Machine-learning estimates, not calculations

When the W_{Al}-Sn_{Al} associate in θ-Al2O3 (space group C2/m) is calculated with ML-predicted HSE06, the binding energy of the complex (E_F = E_v + E_g/2, energy cost of separating the pair) is -0.43 eV.

We ran surrogate HSE06 on the H_{i}-Y_{Ga} associate in β-Ga2O3 and found that its binding energy of the complex (neutral pair from neutral constituents, energy cost of separating the pair) is 0.13 eV.

We ran ML-estimated HSE06 on the Sn_{Si}-Na_{Si} associate in diamond cubic Si and found that its binding energy of the complex (neutral pair from neutral constituents, energy cost of separating the pair) is 0.43 eV.

We ran ML-HSE06 on the Vac_{O}-Fe_{La} associate in hexagonal La2O3 (space group P-3m1) and found that its binding energy of the complex (Fe_{La}[3-] + Vac_{O}[0] -> (Fe_{La}–Vac_{O})[3-], energy cost of separating the pair) is 0.54 eV.

We ran ML-HSE06 on Ge on Zr's site next to Si on Zr's site in monoclinic ZrO2 (space group P21/c) (remark: shallow levels aren't counted) and found that its (0/2-) level's depth below the conduction band minimum is 1.48 eV.

When the La_{Hf}-C_{Zr} associate in ordered Hf0.5Zr0.5O2 (space group Pc) (an ordered alloy) is calculated with estimated HSE06, the binding energy of the complex (C_{Zr}[2-] + La_{Hf}[-] -> (C_{Zr}–La_{Hf})[3-], energy cost of separating the pair) is 0.44 eV.

We ran ML-estimated HSE06 on the Ni_{i}-As_{Ga} associate in zinc blende GaAs and found that its binding energy of the complex (As_{Ga}[+] + Ni_{i}[0] -> (As_{Ga}–Ni_{i})[+], energy cost of separating the pair) is 0.26 eV.

We ran surrogate r2SCAN on Sn interstitial migration in bixbyite Sc2O3 (charge state +2) and found that its migration barrier is 1.64 eV.

We ran surrogate HSE06 on the N_{O}-Ge_{Sn} associate in rutile SnO2 (space group P42/mnm) and found that its binding energy of the complex (Ge_{Sn}[0] + N_{O}[3+] -> (Ge_{Sn}–N_{O})[3+], energy cost of separating the pair) is 1.08 eV.

When the Li_{i}-Vac_{Te} associate in zinc blende CdTe is calculated with ML-predicted HSE06, the binding energy of the complex (n-type limit, E_F = E_c, energy cost of separating the pair) is 0.34 eV.

We ran ML-estimated HSE06 on Y interstitial migration in tetragonal SnO (charge state +3) and found that its migration barrier is 0.99 eV.

When Cu interstitial migration in 3C-SiC (charge state 0) is calculated with estimated r2SCAN, the migration barrier is 1.48 eV.

We ran ML-predicted HSE06 on a vanadium interstitial adjacent to Hf on the Ga site in wurtzite GaN and found that its binding energy of the complex (n-type limit, E_F = E_c, energy cost of separating the pair) is 0.59 eV.

We ran estimated r2SCAN on diffusion of Rh-site Au via Rh vacancies in fcc Rh and found that its migration barrier is 1.79 eV.

When the Ge_{Ti}-Al_{Ti} associate in anatase TiO2 (space group I41/amd) is calculated with ML-estimated HSE06, the binding energy of the complex (Al_{Ti}[+] + Ge_{Ti}[0] -> (Al_{Ti}–Ge_{Ti})[+], energy cost of separating the pair) is 0.24 eV.

We ran ML-predicted HSE06 on the Mg_{Ge}-C_{Si} associate in zinc blende Si0.5Ge0.5 (an ordered alloy) (remark: shallow levels aren't counted) and found that its (0/2-) level relative to the valence band maximum is 0.32 eV.

We ran ML-predicted HSE06 on the Ti_{In}-Mo_{In} associate in cubic In2O3 and found that its binding energy of the complex (Mo_{In}[2+] + Ti_{In}[+] -> (Mo_{In}–Ti_{In})[3+], energy cost of separating the pair) is -0.54 eV.

We ran ML-HSE06 on the Fe_{i}-Zr_{Hf} associate in monoclinic HfO2 (space group P21/c) and found that its binding energy of the complex (Zr_{Hf}[0] + Fe_{i}[4+] -> (Zr_{Hf}–Fe_{i})[4+], energy cost of separating the pair) is 0.08 eV.

We ran ML-predicted HSE06 on the Vac_{F}-Br_{F} associate in cubic CaF2 and found that its binding energy of the complex (Br_{F}[0] + Vac_{F}[-] -> (Br_{F}–Vac_{F})[-], energy cost of separating the pair) is 0.88 eV.

We ran ML-estimated r2SCAN on As migration by the vacancy mechanism in AlN (space group P63mc) (wurtzite, on N's site, paired with a vacancy of N, charge +3) and found that its migration barrier is 3.45 eV.

We ran ML-estimated r2SCAN on vanadium interstitial migration in ordered crystalline InGaZnO4 (charge state +2) and found that its migration barrier is 1.12 eV.

We ran estimated r2SCAN on In interstitial migration in rhombohedral LiTaO3 (charge state +3) and found that its migration barrier is 2.11 eV.

We ran surrogate r2SCAN on La interstitial migration in wurtzite BeO (charge state +3) and found that its migration barrier is 2.61 eV.

We ran ML-estimated HSE06 on Co interstitial migration in zinc blende ZnS (charge state -1) and found that its migration barrier is 0.76 eV.